Machine-learning estimates, not calculations

According to ML-predicted HSE06, a pair made of an Y-on-Ga substitution and a W-on-Ga substitution in monoclinic Ga2O3 has a binding energy (positive if they attract) (between neutral defects) of 0.07 eV.